Surrogate-model predictions

Compound  Symmetry  System  Functional  Migration barrier [eV]
cuprite cuprous oxide  -  Si interstitial migration, net charge 0  ML-estimated HSE06 hybrid DFT  0.78
ZnS  F-43m  La migration by the interstitial mechanism, zinc-blende, charge +3  ML-predicted r2SCAN meta-GGA  1.33
wurtzite beryllium oxide  -  Ti interstitial migration, doubly positive  ML-estimated r2SCAN meta-GGA  1.52
hexagonal lanthanum oxide  -  Cd–vacancy pair moving on the La sublattice, net charge -4  ML-predicted HSE06 hybrid DFT  1.42
Ge  Fd-3m  W migration by the vacancy mechanism, diamond-cubic, on Ge's site, paired with a vacancy of Ge, charge 0  estimated r2SCAN meta-GGA  1.84
orthorhombic disilicon dinitride oxide  -  Cr interstitial migration, net charge 0  ML-estimated HSE06 hybrid DFT  0.48
GeO2  P3121  P migration by the interstitial mechanism, α-quartz, charge +1  ML-predicted r2SCAN meta-GGA  1.21
fluorite-type calcium fluoride  -  Ta–vacancy pair moving on the Ca sublattice, singly positive  ML-predicted r2SCAN meta-GGA  2.94
tetragonal tin monoxide  -  Fe interstitial migration, net charge 0  ML-r2SCAN meta-GGA  0.63
zinc-blende indium phosphide  -  Au interstitial migration, singly negative  ML-estimated r2SCAN meta-GGA  0.83
InGaAs2  P-4m2  Pt migration by the interstitial mechanism, ordered zinc-blende, charge +1  ML-estimated r2SCAN meta-GGA  0.37
monoclinic hafnium oxide  -  W interstitial migration, net charge 0  ML-r2SCAN meta-GGA  3.02